* K3Cu4TcHg2O11 in Cmcm: ML-r2SCAN high-frequency dielectric constant ε∞ (r2SCAN) 4.9